These calculated values have been blurred a little, so none is exact

## wurtzite AlN, Zn replacing an Al atom next to a vacancy on the N site
approximate HSE06 results
transition level for +2/+1 relative to the VBM: 1.55 eV

## cassiterite (SnO2), complex of the In_Sn substitutional defect and substitutional Zn on the Sn site at nearest-neighbour separation
approximate HSE06 results
remark: the host may rearrange around In_Sn–Zn_Sn(0); the host may rearrange around In_Sn–Zn_Sn(-1)
0/-1 ionization level above the VBM: 1.59 eV

## hexagonal La2O3 in P-3m1, substitutional Hf on the La sublattice beside Al substituting for La
approximate HSE06 results
remark: the host may rearrange around Al_La–Hf_La(+2)
thermodynamic +2/+1 level above the valence band: 0.49 eV

## 4H-SiC, Ga_Si-Mg_Si pair
approximate HSE06 results
remark: at or just beyond a band edge in HSE06
transition level above valence band (+1/0): -0.11 eV

## sapphire (Al2O3), Cl_O-O_i pair
approximate HSE06 results
remark: Cl_O–O_i(+5) can rearrange into a lower defect; Cl_O–O_i(+5) has rearranged away from the named sites; Cl_O–O_i(+5) may not be converged
transition level above valence band (+5/+2): 0.42 eV

## monoclinic HfO2, nearest-neighbor pair of a missing O atom and Sc in place of one Hf atom
approximate HSE06 results
energy of the 0/-1 transition above the valence band top: 4.63 eV

## silicon, Pt_Si substitutional defect directly beside one S atom in place of a host Si atom
approximate HSE06 results
transition level above valence band (+2/+1): 0.39 eV

## α-quartz GeO2 in P3121, Hf in place of one Ge atom paired with a N_O substitution
approximate HSE06 results
0/-1 ionization level above the VBM: 3.89 eV

## zinc-blende CdTe, In-on-Cd substitution and a single In atom replacing Cd on neighbouring sites
approximate HSE06 results
+2/0 thermodynamic level (from VBM): 1.83 eV

## C in Fd-3m, P_C-S_C pair
approximate HSE06 results
transition level for +1/-1 relative to the VBM: 3.7 eV

## wurtzite GaN in P63mc, Fe_Ga-P_N complex
approximate HSE06 results
transition level above valence band (+1/0): 0.85 eV

## InGaZnO4 in P2/m, nearest-neighbor pair of a Zn vacancy and N replacing an O atom, an ordered alloy
approximate HSE06 results
remark: N_O–v_Zn(+3) can rearrange into a lower defect; the host may rearrange around N_O–v_Zn(+3); N_O–v_Zn(+2) can rearrange into a lower defect; the host may rearrange around N_O–v_Zn(+2); N_O–v_Zn can rearrange into a lower defect
transition level above valence band (+3/+2): 1.76 eV